Machine-learning estimates, not calculations

[surrogate r2SCAN+rVV10] W (110) [Im3̄m]/orthorhombic CuSe₂ (101) interface: W_sep = 3.4 J m⁻²
[surrogate r2SCAN+rVV10] trigonal Mg₄Nb₂O₉ (0001)/hexagonal Na₃Sb (0001) interface: W_sep = 1.4 J m⁻²